# Properties predicted by machine learning for known or invented materials

crystal, space group, theory, result
Ba2AgIn3, #8, ML-r2SCAN, plasma frequency 2.78 eV
BaBiAu2Te2, #164, "ML-r2SCAN, from the Fermi surface", mean plasma frequency 3.36 eV
ScAg2Al5, #12, ML-r2SCAN, plasma frequency 4.75 eV
V5FeSi3Pt, #87, ML-r2SCAN, plasma frequency 2.00 eV
BiMoO3, P21/c, ML-r2SCAN+rVV10, plasma frequency 1.92 eV
Rh8Au2Sb, #123, ML-r2SCAN, plasma frequency 4.60 eV
Mn2Au3Al, #10, ML-r2SCAN, plasma frequency 4.78 eV
SrMg5Au2, #71, ML-r2SCAN, plasma frequency 5.60 eV
ZrTiBi, #139, ML-r2SCAN, plasma frequency 2.56 eV
Ca2Cu2Si, #15, ML-r2SCAN, plasma frequency 2.14 eV
Sr2PdSb, #11, "ML-r2SCAN, from the Fermi surface", mean plasma frequency 2.10 eV
Ta7Mn7GeRu7Au11, #47, ML-r2SCAN, plasma frequency 2.67 eV
Ta6Nb5Ga, #71, ML-r2SCAN, plasma frequency 4.46 eV
La4HfAl3N7, #20, "ML-r2SCAN+rVV10, from the Fermi surface", mean plasma frequency 2.14 eV
Zr3TiSb2As2, #156, ML-r2SCAN, plasma frequency 2.34 eV
Ba16Ca8In2PdAu12, #166, ML-r2SCAN, plasma frequency 1.69 eV
Ca2Au7Al12, P-3, ML-r2SCAN, plasma frequency 4.45 eV
Nb5VCo4, #12, ML-r2SCAN, plasma frequency 2.72 eV
Ca5LaTe4I2, #99, "ML-r2SCAN+rVV10, from the Fermi surface", mean plasma frequency 2.34 eV
Ca2Sr2PdAu2, #12, ML-r2SCAN, plasma frequency 3.12 eV
Sc5Ga2Sb2, #71, ML-r2SCAN, plasma frequency 1.71 eV
SiInB, #43, ML-r2SCAN, plasma frequency 4.42 eV
Li3Zr2PaSe3S3, #87, ML-r2SCAN+rVV10, plasma frequency 2.53 eV
Ca4ScZn5, P4/mmm, ML-r2SCAN, plasma frequency 4.89 eV
Hf4Ti, #9, ML-r2SCAN, plasma frequency 2.66 eV
Pd2Cu3Au, #123, ML-r2SCAN, plasma frequency 6.27 eV
PdCuAu, #63, ML-r2SCAN, plasma frequency 6.17 eV
V6PtZn, Pm-3, ML-r2SCAN, plasma frequency 2.44 eV
Y3Cu5, #25, ML-r2SCAN, plasma frequency 3.87 eV
Ca12Hf6Cu13Pt3, #15, ML-r2SCAN, plasma frequency 1.96 eV
Sc15Co3Ni12IrPt3, #123, ML-r2SCAN, plasma frequency 4.33 eV
Ca2PdAg6, C2/m, ML-r2SCAN, plasma frequency 5.11 eV